Task: estimate the ML-DD-RSH-CAM result for Li replacing Cd in monoclinic CdCu2S3SeSi (Cm) (remark: further charges may be stable).
Answer: acceptor ionization energy (0/−1) 0.32 eV

Q: What does ML-r2SCAN with HSE06 band edges give for N replacing Se in orthorhombic calcium selenogallate (Fddd) (remark: further charges may be stable)?
A: The acceptor ionization energy (0/−1) is 0.61 eV.

Task: estimate the ML-HSE06 result for Te on Bi's site in ZnBi2Te4 (I-4) (remark: further charges may be stable).
Answer: acceptor ionization energy (0/−1) 0.71 eV

Q: What does ML-HSE06 give for the In vacancy in tetragonal AlIn3S8Tl4 (P4/nbm) (remark: further charges may be stable)?
A: The acceptor ionization energy (0/−1) is 0.21 eV.

Q: What does ML-HSE06 give for Sn replacing Sb in cubic RuSbTa (F-43m) (remark: further charges may be stable)?
A: The acceptor ionization energy (0/−1) is 0.00 eV.

Q: What does ML-r2SCAN+rVV10 with HSE06 band edges give for Li replacing Cd in tetragonal CdMg3Te4 (P-4m2) (remark: further charges may be stable)?
A: The acceptor ionization energy (0/−1) is 0.48 eV.

Task: estimate the ML-r2SCAN with HSE06 band edges result for N replacing O in rhombohedral BrCuO2Sr2 (R-3m) (remark: further charges may be stable).
Answer: acceptor ionization energy (0/−1) 2.37 eV

Task: estimate the ML-r2SCAN+rVV10 with HSE06 band edges result for N replacing O in trigonal CaBr2·6H2O (P321) (remark: further charges may be stable).
Answer: acceptor ionization energy (0/−1) 1.71 eV

Task: estimate the ML-HSE06 result for S replacing Zn in triclinic In2Se3TeZn (P1) (remark: further charges may be stable).
Answer: acceptor ionization energy (0/−1) 1.32 eV

Q: What does ML-HSE06 give for Ca replacing Ni in tetragonal AlNi2SbTi2 (I-42d) (remark: further charges may be stable)?
A: The acceptor ionization energy (0/−1) is 0.53 eV.

Task: estimate the ML-HSE06 result for O replacing P in orthorhombic Al4InP5 (Imm2) (remark: further charges may be stable).
Answer: acceptor ionization energy (0/−1) 1.53 eV

Task: estimate the ML-r2SCAN with HSE06 band edges result for Cr replacing Cu in tetragonal Cu2La2O2STe (P4mm) (remark: further charges may be stable).
Answer: acceptor ionization energy (0/−1) 1.67 eV